Machine-learning estimates, not calculations

formula; symmetry; case; theory; remark; result
SiO2; P3221; Fe migration by the interstitial mechanism, α-quartz, charge 0; ML-estimated DFT-r2SCAN; -; migration barrier 0.25 eV
3C-SiC; F-43m; Ru_i migration, 4+ charge state; surrogate DFT-r2SCAN; -; migration barrier 3.43 eV
Si; -; gold–aluminum defect pair (Au_Si–Al_Si); ML-predicted DFT-HSE06; shallow levels aren't counted; donor level (+1/0) above Ev 0.13 eV
romarchite (SnO); -; oxygen–carbon defect pair (O_i–C_O); ML-DFT-HSE06; shallow levels aren't counted; transition level (+4/+2) above Ev 0.07 eV
ferroelectric orthorhombic HfO2; -; pair made of a vanadium interstitial defect and a fluorine interstitial defect; estimated DFT-HSE06; -; Eb for F_i^{-1} + vanadium_i^{0} → (F_i-vanadium_i)^{-1} (> 0 is attractive) 0.29 eV
GaN; -; chlorine–chlorine defect pair (Cl_i–Cl_N); ML-predicted DFT-HSE06; shallow levels aren't counted; transition level (+3/+1) above Ev 1.34 eV
β-Si3N4; P63/m; Sb on Si's site next to interstitial Be; surrogate DFT-HSE06; shallow levels aren't counted; transition level (-1/-3) below Ec 0.53 eV
cubic Y2O3; -; nickel–arsenic defect pair (Ni_Y–As_O); estimated DFT-HSE06; shallow levels aren't counted; donor level (+1/0) above Ev 2.47 eV
MgO; -; niobium–lithium defect pair (Nb_Mg–Li_Mg); ML-predicted DFT-HSE06; shallow levels aren't counted; donor level (+1/0) above Ev 4.11 eV
HfZrO4; Pc; titanium–beryllium defect pair (Ti_Hf–Be_Zr), compositionally ordered alloy; ML-predicted DFT-HSE06; -; Eb for Be_Zr^{0} + Ti_Hf^{0} → (Be_Zr-Ti_Hf)^{0} (> 0 is attractive) 0.44 eV
InP; -; oxygen–copper defect pair (O_P–Cu_In); surrogate DFT-HSE06; shallow levels aren't counted; acceptor level (0/-1) above Ev 0.18 eV
zinc-blende GaSb; F-43m; F on Sb's site next to Ga on Sb's site; surrogate DFT-HSE06; -; Eb for F_Sb^{+2} + Ga_Sb^{-2} → (F_Sb-Ga_Sb)^{0} (> 0 is attractive) 0.93 eV
bixbyite In2O3; Ia-3; Ba on In's site next to Ti on In's site; estimated DFT-HSE06; -; Eb for neutral pair from neutral constituents (> 0 is attractive) 2.52 eV
AlN; -; phosphorus–magnesium defect pair (P_Al–Mg_Al); surrogate DFT-HSE06; shallow levels aren't counted; transition level (+1/-1) above Ev 4.4 eV
alpha-Al2O3; R-3c; K on Al's site next to interstitial Cr; surrogate DFT-HSE06; shallow levels aren't counted; triple donor level (+3/+2) above Ev 0.41 eV
hexagonal La2O3; P-3m1; Br_i migration, 1- charge state; estimated DFT-r2SCAN; -; migration barrier 1 eV
zinc-blende GaAs; F-43m; F on As's site next to Si on Ga's site; ML-DFT-HSE06; -; Eb for F_As^{+2} + Si_Ga^{+1} → (F_As-Si_Ga)^{+3} (> 0 is attractive) -0.27 eV
rutile TiO2; -; tantalum–hafnium defect pair (Ta_Ti–Hf_Ti); ML-DFT-HSE06; -; Eb for Fermi level at the host's own trapped hole's level (> 0 is attractive) -0.02 eV
baddeleyite (ZrO2); -; silicon–scandium defect pair (Si_O–Sc_Zr); estimated DFT-HSE06; -; Eb for Sc_Zr^{-1} + Si_O^{+2} → (Sc_Zr-Si_O)^{+1} (> 0 is attractive) 1.08 eV
zinc blende ZnS; -; iron–calcium defect pair (Fe_i–Ca_Zn); ML-DFT-HSE06; -; Eb for neutral pair from neutral constituents (> 0 is attractive) 0.18 eV
fluorite-type CaF2; Fm-3m; Ge_i migration, 4+ charge state; surrogate DFT-r2SCAN; -; migration barrier 2.39 eV
zinc-blende SiGe; F-43m; N on Ge's site next to interstitial Ni, an ordered alloy; ML-predicted DFT-HSE06; -; Eb for EF at midgap (> 0 is attractive) 0.72 eV
ceria (CeO2); Fm-3m; Sr on Ce's site next to interstitial C; ML-DFT-HSE06; shallow levels aren't counted; triple donor level (+3/+2) above Ev 0.24 eV
h-BN; P63/mmc; magnesium–arsenic defect pair (Mg_B–As_B); ML-estimated DFT-HSE06; -; Eb for As_B^{0} + Mg_B^{-1} → (As_B-Mg_B)^{-1} (> 0 is attractive) 0.57 eV